# Neural-network predictions for real and hypothetical materials (not calculations)

We ran ML-r2SCAN on amorphous 54.2ZnO-20.5In₂O₃-14.5SnO₂-10.8WO₃ (mol%) (remark: a learned potential made the glass) and found that its dielectric constant κ (static) is 15.9.
We ran ML-r2SCAN on amorphous Sb₃₃Ga₁₆Se₃₉Sr₁₂ (remark: a learned potential made the glass) and found that its dielectric constant κ (static) is 24.3.
We ran ML-r2SCAN on amorphous Hf93Al7 oxynitride with 25% N (remark: a learned potential made the glass) and found that its dielectric constant κ (static) is 21.6.
We ran ML-r2SCAN on amorphous 85.1BaO-14.9Nb₂O₅ (mol%) (remark: a learned potential made the glass) and found that its dielectric constant κ (static) is 16.2.
We ran ML-r2SCAN on amorphous P₂₈Te₄₉Se₂₃ (remark: a learned potential made the glass) and found that its dielectric constant κ (static) is 22.1.
We ran ML-r2SCAN on amorphous 22.7Ga₂O₃-34.4GeO₂-27WO₃-16ZnO (mol%) (remark: a learned potential made the glass) and found that its dielectric constant κ (static) is 9.1.
We ran ML-r2SCAN on amorphous 76.8TiO₂-13Al₂O₃-10.2WO₃ (mol%) (remark: a learned potential made the glass) and found that its dielectric constant κ (static) is 21.7.
We ran ML-r2SCAN on amorphous Hf₀.₅₂Al₀.₄₈O₀.₁₂₁N₁.₀₉₂ (remark: a learned potential made the glass) and found that its dielectric constant κ (static) is 18.8.